Output of a DFT surrogate for known or invented materials (not calculations).

We ran ML-r2SCAN+rVV10 with HSE06 band edges on monolayer PtSe2 supported on 1T-TaSe2 (remark: this method failed a lab check) and found that its electron barrier is 0.86 eV.
When monolayer MoTe2 supported on Bi(0001) is calculated with ML-r2SCAN+rVV10 with HSE06 band edges (remark: this method failed a lab check), the electron barrier is 0.30 eV.
We ran ML-r2SCAN+rVV10 with HSE06 band edges on monolayer MoTe2 supported on Ti(0001) (remark: this method failed a lab check) and found that its electron barrier is 0.62 eV.
When monolayer SnO on Ta(111) is calculated with ML-r2SCAN+rVV10 with HSE06 band edges (remark: this method failed a lab check), the electron barrier is 1.83 eV.
We ran ML-r2SCAN+rVV10 with HSE06 band edges on monolayer PdSe2 supported on TiN(110) (remark: this method failed a lab check) and found that its electron barrier is 0.98 eV.
We ran ML-r2SCAN+rVV10 with HSE06 band edges on monolayer ZrS2 supported on CoSi2(111) (remark: this method failed a lab check) and found that its electron barrier is 0.40 eV.
We ran ML-r2SCAN+rVV10 with HSE06 band edges on monolayer MoTe2 on In(001) (remark: this method failed a lab check) and found that its electron barrier is 0.46 eV.
We ran ML-r2SCAN+rVV10 with HSE06 band edges on monolayer WSe2 on 1T-TaS2 (remark: this method failed a lab check) and found that its electron barrier is 1.54 eV.
When monolayer GaSe supported on RuO2(110) is calculated with ML-r2SCAN+rVV10 with HSE06 band edges (remark: this method failed a lab check), the electron barrier is 2.09 eV.
When monolayer MoSe2 on CuZn(110) is calculated with ML-r2SCAN+rVV10 with HSE06 band edges (remark: this method failed a lab check), the electron barrier is 0.58 eV.
When monolayer SnS2 on Ni(111) is calculated with ML-r2SCAN+rVV10 with HSE06 band edges (remark: this method failed a lab check), the electron barrier is 0.33 eV.
When monolayer WS2 supported on Cu(111) is calculated with ML-r2SCAN+rVV10 with HSE06 band edges (remark: this method failed a lab check), the electron barrier is 0.56 eV.